Properties predicted by machine learning for possibly hypothetical materials.

Formula; Functional; Remark; Result
Sb-Te-Se glass (22 at.% Te and 16 at.% Se, balance Sb); ML-HSE06; a learned potential made the glass; predicted gap without tail states 1.22 eV
Si-Mg-O glass (cation ratio Si:Mg = 96:4); ML-HSE06; a learned potential made the glass; predicted gap with tail states 6.13 eV
silicon aluminum titanium oxide glass (Si₀.₇₃Al₀.₂₅Ti₀.₀₂O₁.₈₇₅); ML-HSE06; a learned potential made the glass; predicted gap with tail states 5.16 eV
silicon yttrium lanthanum oxide glass (Si₀.₅Y₀.₄₂La₀.₀₈O₁.₇₅); ML-r²SCAN; a learned potential made the glass; predicted gap with tail states 4.59 eV
amorphous Ge35Si12Ga8Te26Se19; ML-r²SCAN+D3; a learned potential made the glass; predicted gap without tail states 1.25 eV
Se-Ga-La-Ge glass (23 at.% Ga, 19 at.% La and 3 at.% Ge, balance Se); ML-r²SCAN+D3; a learned potential made the glass; predicted gap without tail states 2.28 eV
amorphous Al56Sc44 oxide; ML-r²SCAN; a learned potential made the glass; predicted gap with tail states 4.13 eV
S-Sb-Ge-Se glass (30 at.% Sb, 27 at.% Ge and 7 at.% Se, balance S); ML-r²SCAN+D3; a learned potential made the glass; predicted gap without tail states 1.33 eV
amorphous Ge20Si24Sb9S36Se11; ML-r²SCAN+D3; a learned potential made the glass; predicted gap without tail states 1.69 eV
LaSiON glass (18.9 at.% La, 18.9 at.% Si, 54.8 at.% O and 7.5 at.% N); ML-r²SCAN; a learned potential made the glass; predicted gap with tail states 3.75 eV
amorphous Si88Y7Mg5 oxynitride with 21% N; ML-HSE06; a learned potential made the glass; predicted gap with tail states 4.76 eV
Ge-Se-Te-Si glass (29 at.% Se, 24 at.% Te and 14 at.% Si, balance Ge); ML-r²SCAN+D3; a learned potential made the glass; predicted gap without tail states 1.33 eV
amorphous Y48Si44La8 oxide; ML-r²SCAN; a learned potential made the glass; predicted gap with tail states 4.56 eV
S-Sb-Se glass (25 at.% Sb and 17 at.% Se, balance S); ML-HSE06; a learned potential made the glass; predicted gap without tail states 1.77 eV
amorphous Ga72Y28 oxynitride with 17% N; ML-r²SCAN; a learned potential made the glass; predicted gap with tail states 2.89 eV
YSiAlON glass (18.6 at.% Y, 12 at.% Si, 8.1 at.% Al, 55.8 at.% O and 5.5 at.% N); ML-HSE06; a learned potential made the glass; predicted gap with tail states 4.82 eV
aluminum silicon yttrium oxide glass (Al₀.₅₂Si₀.₃₅Y₀.₁₃O₁.₆₇₅); ML-r²SCAN; a learned potential made the glass; predicted gap with tail states 4.48 eV
amorphous Si54La24Y13Ti9 oxide; ML-r²SCAN; a learned potential made the glass; predicted gap with tail states 3.63 eV
silicon scandium aluminum titanium oxide glass (Si₀.₃₆Sc₀.₂₉Al₀.₂₆Ti₀.₀₉O₁.₇₂₅); ML-r²SCAN; a learned potential made the glass; predicted gap with tail states 3.41 eV
amorphous As15Si15Se36Te34; ML-r²SCAN+D3; a learned potential made the glass; predicted gap without tail states 1.43 eV
SiAlTiON glass (24.8 at.% Si, 9.2 at.% Al, 3 at.% Ti, 50.4 at.% O and 12.6 at.% N); ML-HSE06; a learned potential made the glass; predicted gap with tail states 3.53 eV
Se-Ge-Si glass (24 at.% Ge and 18 at.% Si, balance Se); ML-HSE06; a learned potential made the glass; predicted gap without tail states 2.34 eV
amorphous Sb66La17Y17 oxide; ML-HSE06; a learned potential made the glass; predicted gap with tail states 3.99 eV
SiGeON glass (19.7 at.% Si, 14.3 at.% Ge, 62 at.% O and 4 at.% N); ML-r²SCAN; a learned potential made the glass; predicted gap with tail states 3.72 eV
AlSiON glass (25.4 at.% Al, 14.9 at.% Si, 42.9 at.% O and 16.7 at.% N); ML-r²SCAN; a learned potential made the glass; predicted gap with tail states 3.42 eV
amorphous Ge33Sb9Al3Te55; ML-r²SCAN+D3; a learned potential made the glass; predicted gap without tail states 0.98 eV
amorphous As95Sc5 oxide; ML-HSE06; a learned potential made the glass; predicted gap with tail states 4.40 eV
Se-Sb-Ge-Te glass (15 at.% Sb, 12 at.% Ge and 10 at.% Te, balance Se); ML-HSE06; a learned potential made the glass; predicted gap without tail states 1.86 eV
magnesium silicon strontium oxide glass (Mg₀.₅₃Si₀.₃Sr₀.₁₇O₁.₃); ML-HSE06; a learned potential made the glass; predicted gap with tail states 5.09 eV
amorphous Si78Sr22 oxide; ML-HSE06; a learned potential made the glass; predicted gap with tail states 5.42 eV
MgSiON glass (28.5 at.% Mg, 17.5 at.% Si, 35.1 at.% O and 18.9 at.% N); ML-HSE06; a learned potential made the glass; predicted gap with tail states 3.84 eV
S-Si glass (31 at.% Si, balance S); ML-r²SCAN+D3; a learned potential made the glass; predicted gap without tail states 3.15 eV